Surrogate-model predictions for real and hypothetical materials.

Calculations on a dilute Ti impurity in Sb (space group R$\bar{3}$m) with ML-r²SCAN+rVV10 yield a solution energy relative to the elemental solute of 0.70 eV.

With ML-DFT (r2SCAN), we obtain for a film of thulium on zinc oxide (0001) an interfacial energy per unit area (γ$_{int}$) of -7.10 J m⁻².